Predictions of a model fitted to DFT (not calculations):

When an In0.1875Al0.375Ga0.4375N/Ga0.625Al0.375N heterostructure on AlN(0001) is calculated with ML-HSE06 + SOC (remark: this method failed a lab check), the hole barrier from the first layer into the second is 0.3 eV.
When AlP0.875Sb0.125/AlAs0.75P0.25 on GaAs(001) is calculated with ML-HSE06 + SOC (remark: this method failed a lab check), the hole barrier from the first layer into the second is 0.1 eV.
We ran ML-HSE06 + SOC on an In0.1875Al0.1875Ga0.625P/In0.3125Ga0.6875As0.25P0.75 heterostructure on AlP(110) (remark: this method failed a lab check) and found that its hole barrier from the first layer into the second is -0.4 eV.
When an AlSb0.3125P0.6875/In0.25Al0.75As0.3125P0.6875 heterostructure on GaAs(001) is calculated with ML-HSE06 + SOC (remark: this method failed a lab check), the hole barrier from the first layer into the second is 0.5 eV.